Output of a DFT surrogate for materials that may not exist (not simulated directly).

1. SrNi6Al4 (P-6m2, #187): ML-r2SCAN plasma frequency ωp 3.52 eV
2. Zr5Sc2Ga5Au2 (I-42d, #122): ML-r2SCAN plasma frequency ωp 1.67 eV